Calculated results with some random noise added

Formula  Space group  System  Functional  Binding energy (positive if they attract) (Mg_Hf(-2) + Si_Hf(-1) → Mg_Hf–Si_Hf(-3)) [eV]
o-HfO₂  No. 29  complex formed by a Mg atom occupying a Hf lattice site and a Si atom occupying a Hf lattice site (MgHf–SiHf)  approximate HSE06  0.18